Estimated by a model fitted to DFT

Formula & Functional & Remark & Work of separation [J/m2] \\
\hline
Pm-3m BaMoO$_{3}$ (110)/Pnma Sb$_{2}$S$_{3}$ (100) interface & ML-predicted r2SCAN+rVV10 & this method failed a lab check: work of separation & 0.88 \\
R32 Ni$_{3}$S$_{2}$ (21-31)/Pnnm CaBr$_{2}$ (010) interface & ML-predicted r2SCAN+rVV10 & this method failed a lab check: work of separation & 0.31 \\
Pca21 ZrO2(100) on Fm-3m SrCl2(110) & ML-predicted r2SCAN+rVV10 & - & 0.68 \\
Fd-3m LaRh$_{2}$ (100)/P4$_{2}$/nmc ZrO$_{2}$ (100) interface & ML-predicted r2SCAN+rVV10 & this method failed a lab check: work of separation & 1.91 \\